Machine-learning estimates, not calculations

formula, symmetry, case, method, remark, result
monoclinic HfO2, -, Cd on Hf's site next to interstitial N, ML-predicted HSE06, shallow levels aren't counted, ε(-3/-5) above the valence band maximum 4.14 eV
α-Al2O3, -, substitutional S on the O site and C at a site normally held by O side by side, ML-predicted HSE06, shallow levels aren't counted, transition level above valence band (+2/+1) 3.12 eV
wurtzite GaN, -, W atom occupying a Ga site beside Be at a Ga site, ML-estimated HSE06, shallow levels aren't counted, (+2/+1) level measured from the valence band maximum 1.7 eV
monoclinic ZrO2, -, N_O substitution next to a missing Zr atom, ML-predicted HSE06, shallow levels aren't counted, thermodynamic -3/-5 level above the valence band 3.14 eV
BN, F-43m, complex of Ge at a site normally held by B and a single Ge atom replacing B at nearest-neighbour separation, ML-predicted HSE06, shallow levels aren't counted, (0/-1) level measured from the valence band maximum 5.77 eV
3C-SiC, F-43m, first-neighbour pair formed by Te occupying one Si site and Pd at a site normally held by C, ML-predicted HSE06, shallow levels aren't counted, thermodynamic +2/+1 level above the valence band 0.63 eV
rutile TiO2, -, 1NN complex of N at a site normally held by O with F at an interstitial site, ML-HSE06, shallow levels aren't counted, +4/+3 level relative to the VBM 1.61 eV
rutile SnO2, P42/mnm, Si in place of one O atom next to a missing Sn atom, estimated HSE06, shallow levels aren't counted, location of ε(+2/0) above the valence band edge 2.34 eV